Machine-learning estimates, not calculations

Compound; Space group; System; Functional; Remark; ε(0/+) − Ev [eV]
polar orthorhombic hafnium(IV) oxide; Pca2_1; zirconium substitutional on hafnium neighboring a niobium substitutional on hafnium; estimated HSE06 hybrid DFT; shallow levels aren't counted; 3.8
monoclinic zirconium(IV) oxide; -; tungsten substitutional on zirconium neighboring a lutetium substitutional on zirconium; ML-predicted HSE06 hybrid DFT; shallow levels aren't counted; 3.15